{"formula": "U2HgTl", "sg": "Fm-3m", "xc": "ML-r²SCAN+rVV10", "G-modulus [GPa]": 26.4}